Task: estimate the ML model of a dielectric-dependent hybrid + SOC result for the junction between Ba$_{0.5}$Pb$_{0.5}$Hf$_{0.5}$Sn$_{0.5}$O$_3$ and KTa$_{0.5}$Sb$_{0.5}$O$_3$, coherently strained to (001)-oriented Ca$_{0.5}$Pb$_{0.5}$HfO$_3$ (remark: this method failed a lab check).
Answer: E$_v$(first layer) - E$_v$(second layer) 0.7 eV

Q: What does an ML model of a dielectric-dependent hybrid + SOC give for the junction between Ba$_{0.5}$Sr$_{0.5}$TiO$_3$ and Ba$_{0.5}$Sr$_{0.5}$Zr$_{0.25}$Ti$_{0.75}$O$_3$, coherently strained to (001)-oriented SrTiO$_3$ (remark: this method failed a lab check)?
A: The E$_v$(first layer) - E$_v$(second layer) is 0.3 eV.

Task: estimate the ML model of a dielectric-dependent hybrid + SOC result for the junction between LaAl$_{0.5}$Sc$_{0.5}$O$_3$ and KTa$_{0.25}$Nb$_{0.75}$O$_3$, coherently strained to (001)-oriented K$_{0.5}$Na$_{0.5}$NbO$_3$ (remark: this method failed a lab check).
Answer: E$_v$(first layer) - E$_v$(second layer) -0.1 eV

Q: What does an ML model of a dielectric-dependent hybrid + SOC give for a BiScO₃/BiAl₀.₂₅Sc₀.₇₅O₃ heterostructure, pseudomorphic on NdGaO₃(001) (remark: this method failed a lab check)?
A: The E$_v$(first layer) - E$_v$(second layer) is 0.0 eV.

Task: estimate the ML model of a dielectric-dependent hybrid + SOC result for the junction between PbZr$_{0.5}$Hf$_{0.5}$O$_3$ and AgNb$_{0.75}$Sb$_{0.25}$O$_3$, coherently strained to (001)-oriented BaZr$_{0.75}$Ti$_{0.25}$O$_3$ (remark: this method failed a lab check).
Answer: E$_v$(first layer) - E$_v$(second layer) 0.2 eV

Task: estimate the ML model of a dielectric-dependent hybrid + SOC result for the junction between SrZr$_{0.25}$Ti$_{0.75}$O$_3$ and KTa$_{0.5}$Nb$_{0.5}$O$_3$, coherently strained to (001)-oriented Na$_{0.5}$Ag$_{0.5}$NbO$_3$ (remark: this method failed a lab check).
Answer: E$_v$(first layer) - E$_v$(second layer) 0.1 eV

Task: estimate the ML model of a dielectric-dependent hybrid + SOC result for β-Al0.75In0.5Ga0.75O3/β-Ga2O3 on β-Al0.25Ga1.75O3(010) (remark: this method failed a lab check).
Answer: E$_v$(first layer) - E$_v$(second layer) 0.1 eV

Q: What does an ML model of a dielectric-dependent hybrid + SOC give for the junction between β-AlGaO$_3$ and β-Al$_{0.5}$In$_{0.25}$Ga$_{1.25}$O$_3$, coherently strained to (001)-oriented β-Al$_{1.25}$In$_{0.25}$Ga$_{0.5}$O$_3$ (remark: this method failed a lab check)?
A: The E$_v$(first layer) - E$_v$(second layer) is -0.2 eV.